{"compound": "Ba3CaTeO6", "space_group": "No. 167", "method": "ML-DFT (r2SCAN)", "volume [Å³ per atom]": 17.5}
{"compound": "Sb2OS2", "space_group": "C2/m", "method": "ML-HSE06+D3", "volume [Å³ per atom]": 20.7}